Estimates from a network trained on simulations for materials that may not exist

ML-r2SCAN run on a-SiO2/a-HfO2 (oxide layer: 75% Cs + 25% Ta) (remark: a learned potential made the glass; this method failed a lab check; the HfO2 is largely crystalline) finished: Vth shift = -1.679 V
ML-r2SCAN run on a-SiO2/a-HfO2 (oxide layer: 75% Ce + 25% Te) (remark: a learned potential made the glass; this method failed a lab check; the HfO2 is largely crystalline) finished: Vth shift = -0.560 V
ML-r2SCAN run on amorphous SiO2/HfO2 with an oxide layer of 75% Sm and 25% La (remark: a learned potential made the glass; this method failed a lab check; the HfO2 is largely crystalline) finished: Vth shift = -0.537 V
ML-r2SCAN run on a-SiO2/a-HfO2 (oxide layer: 75% La + 25% C) (remark: a learned potential made the glass; this method failed a lab check; the HfO2 is largely crystalline) finished: Vth shift = -0.615 V
ML-r2SCAN run on a-SiO2/a-HfO2 (oxide layer: 75% Na + 25% Ba) (remark: a learned potential made the glass; this method failed a lab check; the HfO2 is largely crystalline) finished: Vth shift = -1.575 V
ML-r2SCAN run on a-SiO2/a-HfO2 (oxide layer: 75% Mo + 25% Gd) (remark: a learned potential made the glass; this method failed a lab check; the HfO2 is largely crystalline) finished: Vth shift = -0.271 V
ML-r2SCAN run on amorphous SiO2/HfO2 with an oxide layer of 50% Al and 50% Po (remark: a learned potential made the glass; this method failed a lab check; the HfO2 is largely crystalline) finished: Vth shift = -0.600 V
ML-r2SCAN run on a-SiO2/a-HfO2 (oxide layer: 75% Na + 25% Al) (remark: a learned potential made the glass; this method failed a lab check; the HfO2 is largely crystalline) finished: Vth shift = -1.206 V